A fitted model's guesses for possibly hypothetical materials (not calculations):

ML-r2SCAN gives Ni4Ir3Pd (P4/nmm) a lead of parallel spins over the best other order of -1 meV per magnetic atom. ML-HSE06 with spin–orbit coupling gives the AlAs0.6875Sb0.3125/In0.8125Ga0.1875As0.4375P0.5625 heterojunction grown on In0.375Al0.625As(001) a predicted second layer's gap of 1.01 eV. ML-r2SCAN gives Ti3C4P4 (Immm) a resistivity times mean free path along best axis of 16.8 ×10⁻¹⁶ Ω m². ML-r2SCAN gives Ca4Sn4IrPd2 (P-42m) a lowest plasma frequency of 2.23 eV. ML-r²SCAN+rVV10 shifted to the HSE06 gap predicts that HgScIO6 (P312) has a refractive index at 589 nm (along c) of 2.07. ML-r2SCAN predicts that Dy3Al2Zn9 (Immm) has a bulk over shear modulus of 1.57. ML-r²SCAN with spin–orbit coupling predicts that Ir8Br4Cl3O8F (P4mm) has a valence spin splitting of 5.76 meV. ML-r2SCAN gives CsLiCu2Se4 (cesium lithium copper selenide) (I-42d) a lead of parallel spins over the best other order of -2 meV per magnetic atom. ML-r2SCAN predicts that the La-Ti-Zn-Ni compound La3Ti6Zn5Ni3 (Pn-3) has a permittivity at 633 nm (ε1) of -3.1. ML-r²SCAN+U and HSE06 gives NdYInFeO6 (Pmn21) a strongest infrared line of 302 cm-1. ML-r2SCAN gives the Mg-Rh-Mn compound Mg3Rh3Mn2 (Pmmm) an interband ε2 (2 eV) of 20.7. ML-r2SCAN gives the Zr-Co-Zn-Mg compound ZrCoZnMg (F-43m) a cohesive energy with spin-orbit coupling of 3.51 eV/atom. ML-r²SCAN+rVV10 gives Si2O2I (P-1) a distance to the next valence band of 1.154 eV. ML-r²SCAN+rVV10 predicts that monoclinic La2Si2O7(011) covered by cubic HfN(100) has an interface dipole of 2.02 eV. ML-r²SCAN+rVV10 gives Y6PdBr10 (yttrium palladium bromide) (P-1) a Poisson ratio of 0.243. ML-r²SCAN with spin–orbit coupling predicts that Li2TlNbSe4 (lithium thallium niobium selenide) (Fmm2) has a r2SCAN gap with the coupling of 1.68 eV.